Surrogate-model predictions

* film of Mo2N(001) on InP(110): ML-r2SCAN+rVV10 (remark: this method failed a lab check: work of separation) interfacial work of separation 2.09 J/m^2
* film of YGe(010) on KLaS2(10-11): ML-r2SCAN+rVV10 (remark: this method failed a lab check: work of separation) interfacial work of separation 0.78 J/m^2
* film of V2AlC(0001) on LaBO3(100): ML-r2SCAN+rVV10 (remark: this method failed a lab check: work of separation) interfacial work of separation 1.86 J/m^2
* I4/mmm Sr2TiO4(001) on P-4m2 AlGaAs2(112) [zincblende (110)]: ML-r2SCAN+rVV10 interfacial work of separation 0.78 J/m^2
* film of Pd3Sn(111) on TiIr3(111): ML-r2SCAN+rVV10 interfacial work of separation 4.22 J/m^2
* film of Ag2SiO3(001) on MgTe2(100): ML-r2SCAN+rVV10 interfacial work of separation 1.08 J/m^2
* film of AlTi4N3(0001) on t-ZrO2(001): ML-r2SCAN+rVV10 (remark: this method failed a lab check: work of separation) interfacial work of separation 3.02 J/m^2
* film of ZrPtGe(100) on PtGe2(110): ML-r2SCAN+rVV10 interfacial work of separation 3.27 J/m^2
* film of PbSe(100) on cubic SrZrO3(100): ML-r2SCAN+rVV10 interfacial work of separation 1.19 J/m^2
* P42/mnm RuO2(101) on Pnma Sr2Ge(100): ML-r2SCAN+rVV10 (remark: this method failed a lab check: work of separation) interfacial work of separation 1.93 J/m^2
* film of Cu3Al(100) on Ba3MgNb2O9(11-20): ML-r2SCAN+rVV10 (remark: this method failed a lab check: work of separation) interfacial work of separation 1.12 J/m^2
* Ni(001) on NiSi2(111) (fluorite structure): ML-r2SCAN+rVV10 (remark: this method has passed no lab check, and failed one on pairs that react) interfacial work of separation 4.11 J/m^2
* Al3Sc(111)/rutile-structured TiO2(110) interface: ML-r2SCAN+rVV10 (remark: this method failed a lab check: a work of adhesion's change between two substrates) interfacial work of separation 1.83 J/m^2
* Pm-3n V3Ge(100) on Pnma Ca2Ge(100): ML-r2SCAN+rVV10 (remark: this method failed a lab check: work of separation) interfacial work of separation 1.82 J/m^2
* film of Ru5Si3(100) on BaCl2(001): ML-r2SCAN+rVV10 (remark: this method failed a lab check: work of separation) interfacial work of separation 0.86 J/m^2
* film of TiB(001) on α-W(100): ML-r2SCAN+rVV10 interfacial work of separation 7.29 J/m^2
* film of PdCu3(110) on monoclinic BiVO4(010): ML-r2SCAN+rVV10 (remark: this method failed a lab check: work of separation) interfacial work of separation 1.32 J/m^2
* P-3m1 Ag2F(01-11) on Pm-3m AuZn(110): ML-r2SCAN+rVV10 interfacial work of separation 1.73 J/m^2
* film of CaCN2(01-12) on Sr2PdO3(001): ML-r2SCAN+rVV10 interfacial work of separation 0.8 J/m^2
* film of CuAu(110) on Mo3Ge(111): ML-r2SCAN+rVV10 interfacial work of separation 3.46 J/m^2
* film of Ca3Ti2O7(100) on CaGeN2(001): ML-r2SCAN+rVV10 interfacial work of separation 2.02 J/m^2
* Cmcm Ta3N5(001) on P-3m1 Ag2BaS2(0001): ML-r2SCAN+rVV10 interfacial work of separation 1.43 J/m^2
* film of AlSb(110) on AgTcO4(101): ML-r2SCAN+rVV10 interfacial work of separation 1.05 J/m^2
* Fm-3m TbTe(100) on P4/mmm CoPt(001): ML-r2SCAN+rVV10 interfacial work of separation 2.7 J/m^2